## Al9Co3La2 (Cmcm, no. 63)
ML-DFT-r2SCAN results
remark: probably metallic, and in good metals electrons carry most of the heat
minimum lattice thermal conductivity: 1.19 W/(m K)

## Ti4Cu2Na2O11 (P-1, no. 2)
ML-DFT-r2SCAN results
minimum lattice thermal conductivity: 1.44 W/(m K)

## BiPt2Y5 (P2/m, no. 10)
ML-DFT-r2SCAN results
remark: probably metallic, and in good metals electrons carry most of the heat
minimum lattice thermal conductivity: 0.426 W/(m K)

## CrGa4Ni3Ir2C12 (R-3m)
ML-DFT-r2SCAN results
remark: probably metallic, and in good metals electrons carry most of the heat
minimum lattice thermal conductivity: 1.55 W/(m K)

## SnCdSbAs (Cc, no. 9)
ML-r2SCAN+rVV10 results
minimum lattice thermal conductivity: 0.434 W/(m K)

## ZnPd3 (Pm, no. 6)
ML-DFT-r2SCAN results
remark: probably metallic, and in good metals electrons carry most of the heat
minimum lattice thermal conductivity: 0.807 W/(m K)

## Sn4GePS2 (P2/m, no. 10)
ML-DFT-r2SCAN results
remark: probably metallic, and in good metals electrons carry most of the heat
minimum lattice thermal conductivity: 0.616 W/(m K)

## In2La3Ba (Pmc21, no. 26)
ML-DFT-r2SCAN results
remark: probably metallic, and in good metals electrons carry most of the heat
minimum lattice thermal conductivity: 0.317 W/(m K)